Machine-learning estimates, not calculations

cubic HoHg(100)/monoclinic MoO2(10-1) interface; ML-r2SCAN+rVV10; ideal work of separation (W_sep): 3.56 J m⁻²
cubic NdSb(100)/cubic CoSi(100) interface; ML-r2SCAN+rVV10; ideal work of separation (W_sep): 2.37 J m⁻²
cubic TaIr3(110)/trigonal SiTe2(01-11) interface; ML-r2SCAN+rVV10; ideal work of separation (W_sep): 3.66 J m⁻²
cubic SrTl(110)/tetragonal Sn(101) interface; ML-r2SCAN+rVV10; ideal work of separation (W_sep): 1.33 J m⁻²
Fm-3m Au(110) on R-3m RbSmS2(0001); ML-r2SCAN+rVV10 (remark: this method failed a lab check: work of separation); ideal work of separation (W_sep): 0.42 J m⁻²
hexagonal NbSi2(10-10)/tetragonal CaO2(001) interface; ML-r2SCAN+rVV10 (remark: this method failed a lab check: work of separation); ideal work of separation (W_sep): 5.53 J m⁻²
orthorhombic KNbO3(100)/cubic SrTiO3(110) interface; ML-r2SCAN+rVV10; ideal work of separation (W_sep): 0.82 J m⁻²
Fm-3m YP(100) on Pm-3n Nb3Pt(100); ML-r2SCAN+rVV10; ideal work of separation (W_sep): 2.54 J m⁻²
hexagonal MoTe2(0001)/hexagonal AlN(0001)B interface; ML-r2SCAN+rVV10; ideal work of separation (W_sep): 0.54 J m⁻²
tetragonal Ta2B(211)/cubic HoS(100) interface; ML-r2SCAN+rVV10; ideal work of separation (W_sep): 2.17 J m⁻²
cubic TiIr3(100)/rhombohedral Bi2GeTe4(0001) interface; ML-r2SCAN+rVV10 (remark: this method failed a lab check: work of separation); ideal work of separation (W_sep): 2.01 J m⁻²
trigonal Ti3O(0001)/cubic PdCu3(100) interface; ML-r2SCAN+rVV10; ideal work of separation (W_sep): 4.82 J m⁻²
rhombohedral Bi3Se4(0001)/orthorhombic NiGe(101) interface; ML-r2SCAN+rVV10; ideal work of separation (W_sep): 1.43 J m⁻²
Ce(001) coating on BaSO4(100) (baryte structure); ML-r2SCAN+rVV10 (remark: this method failed a lab check: a work of adhesion's change between two substrates); separation work: 0.89 J m⁻²
cubic TiRe(100)/hexagonal WSe2(0001) interface; ML-r2SCAN+rVV10 (remark: this method failed a lab check: work of separation); ideal work of separation (W_sep): 1.25 J m⁻²
tetragonal CoPt(100)/tetragonal Mo2B(001) interface; ML-r2SCAN+rVV10; ideal work of separation (W_sep): 4.99 J m⁻²
P63/mmc C(0001) on I4/mmm K2MgH4(001); ML-r2SCAN+rVV10 (remark: this method failed a lab check: work of separation); ideal work of separation (W_sep): 0.36 J m⁻²
Cu3Au(111) coating on Ni2Si(100) (Co2Si structure); ML-r2SCAN+rVV10 (remark: this method has passed no lab check, and failed one on pairs that react); separation work: 3 J m⁻²
cubic LuPd(111)/tetragonal TiGa3(101) interface; ML-r2SCAN+rVV10; ideal work of separation (W_sep): 2.82 J m⁻²
orthorhombic PtSi(011)/tetragonal FeF2(101) interface; ML-r2SCAN+rVV10 (remark: this method failed a lab check: work of separation); ideal work of separation (W_sep): 1.16 J m⁻²
Fm-3m CoSi2(111) on Im-3m Cr(111); ML-r2SCAN+rVV10; ideal work of separation (W_sep): 4.07 J m⁻²
Cu(001) coating on HfSi2(111) (C49 structure); ML-r2SCAN+rVV10 (remark: this method has passed no lab check, and failed one on pairs that react); separation work: 3.12 J m⁻²
trigonal SrMg2As2(10-11)/hexagonal SrAgP(10-10) interface; ML-r2SCAN+rVV10; ideal work of separation (W_sep): 0.82 J m⁻²
orthorhombic PtGe2(110)/tetragonal BaSe3(100) interface; ML-r2SCAN+rVV10 (remark: this method failed a lab check: work of separation); ideal work of separation (W_sep): 0.76 J m⁻²